ML-DFT-r2SCAN predicts that Ga5Sb2PS3 (Pmm2) has a summed IR intensity ΣI_IR of 3366 km/mol.